Machine-learning estimates, not calculations

At the surrogate r2SCAN+rVV10 level, P4/mcc NbTe4(100) on Pm-3m TiTc(110) shows a work of separation of 1.9 J/m².
At the surrogate r2SCAN+rVV10 level, the PtSn(10-10)/AgAlSe2(110) interface (remark: this method failed a lab check: work of separation) shows a work of separation of 1.2 J/m².
According to surrogate r2SCAN+rVV10, the ScS(100)/orthorhombic BiVO4(010) interface (remark: this method failed a lab check: work of separation) has a work of separation of 1.7 J/m².
According to surrogate r2SCAN+rVV10, the AlB2(10-12)/PbS(111) interface (remark: this method failed a lab check: work of separation) has a work of separation of 0.6 J/m².
According to surrogate r2SCAN+rVV10, the SrCaGe(001)/SrMg2N2(0001) interface has a work of separation of 0.9 J/m².
At the surrogate r2SCAN+rVV10 level, the Ag3Sn(021)/V2AlC(0001) interface shows a work of separation of 3.5 J/m².
According to surrogate r2SCAN+rVV10, the PdGa(110)/NbTe4(100) interface has a work of separation of 1.2 J/m².
At the surrogate r2SCAN+rVV10 level, the SrHCl(001)/HgCdTe2(001) [zincblende (100)] interface shows a work of separation of 0.2 J/m².
At the surrogate r2SCAN+rVV10 level, the Mo3B2(100)/Pb(100) interface shows a work of separation of 2.2 J/m².
According to surrogate r2SCAN+rVV10, the Pt2Si3(0001)/Ti5Si4(100) interface has a work of separation of 3.3 J/m².
According to surrogate r2SCAN+rVV10, the N-terminated ε-Fe2N-type Ta2N(−12−11)–Pd(111) interface (remark: this method has passed no lab check, and failed one on pairs that react) has a work of separation of 3.9 J/m².
At the surrogate r2SCAN+rVV10 level, P63/mmc Ti(10-10) on P4/mmm TiAl(101) shows a work of separation of 3.9 J/m².
According to surrogate r2SCAN+rVV10, the Mo2N(101)/TaNi2(112) interface has a work of separation of 5.7 J/m².
At the surrogate r2SCAN+rVV10 level, the NiSb(10-10)/YIr2(100) interface shows a work of separation of 2.9 J/m².
At the surrogate r2SCAN+rVV10 level, the Ni(111)/cubic ZrO2(110) interface (remark: this method failed a lab check: work of separation) shows a work of separation of 1.5 J/m².
According to surrogate r2SCAN+rVV10, the β-Co(111)/Li(111) interface has a work of separation of 2.1 J/m².
According to surrogate r2SCAN+rVV10, the Y3TaO7(110)/CdF2(111) interface has a work of separation of 2.1 J/m².
At the surrogate r2SCAN+rVV10 level, P-62m CaP(10-10) on P21/c SrNb2O6(010) shows a work of separation of 1.2 J/m².
According to surrogate r2SCAN+rVV10, the Nb3Au(111)/NbIr(101) interface has a work of separation of 4.3 J/m².
At the surrogate r2SCAN+rVV10 level, the Nb3B4(001)/Fe3Al2Si4(021) interface shows a work of separation of 4 J/m².
At the surrogate r2SCAN+rVV10 level, P4/nmm HfSiS(001) on Pnma Sb2S3(100) (remark: this method failed a lab check: work of separation) shows a work of separation of 0.3 J/m².
According to surrogate r2SCAN+rVV10, the NbAu2(10-11)/CoSn2(101) interface has a work of separation of 2.2 J/m².
At the surrogate r2SCAN+rVV10 level, Pm-3m HfIr3(100) on Fm-3m Ni(111) shows a work of separation of 5.1 J/m².
According to surrogate r2SCAN+rVV10, the Pd4Se(100)/K3AuO(110) interface (remark: this method failed a lab check: work of separation) has a work of separation of 1 J/m².
At the surrogate r2SCAN+rVV10 level, the K3AuO(110)/ZrS3(001) interface shows a work of separation of 0.5 J/m².
According to surrogate r2SCAN+rVV10, the LaZn(110)/SrPd5(0001) interface has a work of separation of 3.8 J/m².
At the surrogate r2SCAN+rVV10 level, the Ti3SiC2(0001)/Cu2CdSiTe4(103) interface (remark: this method failed a lab check: work of separation) shows a work of separation of 3.1 J/m².
According to surrogate r2SCAN+rVV10, the rhombohedral MoS2(0001)/K3Bi(10-10) interface has a work of separation of 0.3 J/m².
According to surrogate r2SCAN+rVV10, the PdTe(10-10)/Mg2Sn(111) interface (remark: this method failed a lab check: work of separation) has a work of separation of 0.8 J/m².
At the surrogate r2SCAN+rVV10 level, the Cu(110)/Sr3SiO5(110) interface (remark: this method failed a lab check: work of separation) shows a work of separation of 1.1 J/m².
According to surrogate r2SCAN+rVV10, the Li(110)/Ti3Al(0001) interface has a work of separation of 2 J/m².
According to surrogate r2SCAN+rVV10, Au(111) on TaN-ended Ta2N(−12−11) (ε-Fe2N structure) (remark: this method has passed no lab check, and failed one on pairs that react) has a work of separation of 3.1 J/m².